A fitted model's guesses for possibly hypothetical materials:

When a CuPd(110) coating on Sr-ended SrHfO3(010) is calculated with ML-r2SCAN+rVV10 (remark: this method failed a lab check), the ideal work of separation (W_sep) is 1.1 J/m2.
We ran ML-r2SCAN+rVV10 on thallium tetrafluoroaluminate (P4/mbm, No. 127) and found that its CBM effective mass is 0.6 m_0.
We ran ML-HSE06+SOC on an In0.5Al0.1875Ga0.3125As/CdSe heterostructure on InP(001) (remark: this method failed a lab check) and found that its conduction band step from In0.5Al0.1875Ga0.3125As to CdSe is -0.2 eV.
We ran ML-r2SCAN+rVV10 with HSE06 band edges on Si on the O site (Si_O) in Ti3Sn2O8 (C2/m, No. 12) (growth conditions giving the lowest defect formation energy) (remark: further charges may be stable) and found that its formation energy ΔE_f with the Fermi level at the center of the bandgap is 3.6 eV.
When Cr2SiO4 (Imma) is calculated with ML-r2SCAN+U, the heat of formation is -2.4 eV per atom.
When an Al0.5Ga0.5As0.8125P0.1875/Cd0.0625Mg0.9375S0.5625Se0.4375 heterostructure on Ge(110) is calculated with ML-HSE06+SOC (remark: this method failed a lab check), the conduction band step from Al0.5Ga0.5As0.8125P0.1875 to Cd0.0625Mg0.9375S0.5625Se0.4375 is -0.1 eV.
We ran ML-r2SCAN, averaged at 300 K, over all directions on HfY3SrN5 (P2/m, No. 10) and found that its ⟨m_h*⟩ is 0.6 m_0.
When Ir3FeTi4(001) surface (I4/mmm, No. 139) is calculated with ML-r²SCAN, the WF is 4.1 eV.